Machine-learning estimates for real and hypothetical materials (not first-principles results).

SiO2/HfO2 (amorphous, oxide dipole layer with Na/Nb = 75/25) / ML-r²SCAN (remark: a learned potential made the glass; this method failed a lab check; the HfO2 is largely crystalline) / threshold shift: -1.374 V
SiO2/HfO2 (amorphous, oxide dipole layer with In/Mo = 75/25) / ML-r²SCAN (remark: a learned potential made the glass; this method failed a lab check; the HfO2 is largely crystalline) / threshold shift: -0.157 V